Surrogate-model predictions for possibly hypothetical materials (not first-principles results):

When YAl0.25In0.75O3/BaSnO3 grown on PbHfO3(001) is calculated with an ML model of a dielectric-dependent hybrid + spin-orbit coupling (remark: this method failed a lab check), the hole barrier from the first layer into the second is 0.6 eV.